Estimated by a model fitted to DFT

Task: estimate the surrogate DFT (r2SCAN) result for C-vacancy-assisted migration of C-site Ti in 3C-SiC (doubly negative).
Answer: migration barrier 4.62 eV

Task: estimate the ML-predicted hybrid DFT (HSE06) result for N migration by the interstitial mechanism in YF3 (Pnma) (orthorhombic, charge +3).
Answer: migration barrier 1.04 eV

Task: estimate the ML-predicted DFT (r2SCAN) result for Hfᵢ migration in β-Si₃N₄ (net charge +4).
Answer: migration barrier 0.7 eV

Task: estimate the ML-predicted DFT (r2SCAN) result for Gaᵢ migration in wurtzite AlN (singly negative).
Answer: migration barrier 1.22 eV

Q: What does ML-hybrid DFT (HSE06) give for Hfᵢ migration in zinc-blende GaAs (singly positive)?
A: The migration barrier is 2.04 eV.

Task: estimate the ML-predicted DFT (r2SCAN) result for La migration by the interstitial mechanism in ZnTe (F-43m) (zinc-blende, charge +3).
Answer: migration barrier 1.24 eV

Task: estimate the estimated hybrid DFT (HSE06) result for C-vacancy-assisted migration of C-site Sr in diamond-cubic C (net charge 0).
Answer: migration barrier 9.42 eV

Task: estimate the estimated DFT (r2SCAN) result for Bᵢ migration in ordered zinc-blende In₀.₅Ga₀.₅As (singly negative).
Answer: migration barrier 0.97 eV

Task: estimate the ML-estimated DFT (r2SCAN) result for Fe migration by the interstitial mechanism in ZnSe (F-43m) (zinc-blende, charge +3).
Answer: migration barrier 0.77 eV

Task: estimate the ML-predicted DFT (r2SCAN) result for Gaᵢ migration in diamond-cubic Si (singly negative).
Answer: migration barrier 0.88 eV

Task: estimate the estimated hybrid DFT (HSE06) result for Kᵢ migration in zinc-blende InP (singly positive).
Answer: migration barrier 1.19 eV

Task: estimate the estimated DFT (r2SCAN) result for O-vacancy-assisted migration of O-site As in tetragonal ZrO₂ (singly negative).
Answer: migration barrier 3.07 eV

Q: What does surrogate hybrid DFT (HSE06) give for Pᵢ migration in diamond-cubic Ge (singly negative)?
A: The migration barrier is 0.69 eV.

Task: estimate the ML-predicted DFT (r2SCAN) result for Coᵢ migration in tetragonal SnO (net charge 0).
Answer: migration barrier 0.5 eV

Q: What does ML-estimated DFT (r2SCAN) give for Nbᵢ migration in zircon-type ZrSiO₄ (net charge +5)?
A: The migration barrier is 1.12 eV.

Task: estimate the ML-predicted DFT (r2SCAN) result for Al-vacancy-assisted migration of Al-site W in θ-Al₂O₃ (net charge 0).
Answer: migration barrier 3.04 eV

Q: What does surrogate DFT (r2SCAN) give for Alᵢ migration in tetragonal SrTiO₃ (singly positive)?
A: The migration barrier is 1.24 eV.

Q: What does ML-predicted DFT (r2SCAN) give for In-vacancy-assisted migration of In-site P in bixbyite In₂O₃ (singly negative)?
A: The migration barrier is 2.62 eV.

Task: estimate the surrogate DFT (r2SCAN) result for O-vacancy-assisted migration of O-site As in wurtzite BeO (singly negative).
Answer: migration barrier 5.04 eV